Surrogate-model predictions

α-quartz SiO2 [P3221], interstitial Cu next to interstitial Li; ML-estimated HSE06 hybrid DFT (remark: shallow levels aren't counted); transition level (+2/0) below E_c: 3.4 eV
molybdenite (moly disulfide) [P63/mmc, No. 194], O dopant on a S site paired with a Sn dopant on a Mo site; ML-HSE06 hybrid DFT (remark: shallow levels aren't counted); acceptor level (0/-1) below E_c: 1.24 eV
alpha-Al2O3 [R-3c], Be on Al's site next to interstitial O; surrogate HSE06 hybrid DFT (remark: shallow levels aren't counted); double donor level (+2/+1) below E_c: 7.61 eV
ordered Hf0.5Zr0.5O2 [Pc, No. 7], Al dopant on a Hf site paired with a Ba dopant on a Hf site, long-range-ordered alloy; ML-HSE06 hybrid DFT (remark: shallow levels aren't counted); transition level (-1/-3) below E_c: 3.48 eV
zinc monoxide (ZnO), Li dopant on a Zn site paired with interstitial Mn; ML-predicted HSE06 hybrid DFT (remark: shallow levels aren't counted); triple donor level (+3/+2) below E_c: 1.9 eV
aluminium nitride (AlN), As dopant on an Al site paired with a W dopant on an Al site; surrogate HSE06 hybrid DFT (remark: shallow levels aren't counted); double donor level (+2/+1) below E_c: 3.05 eV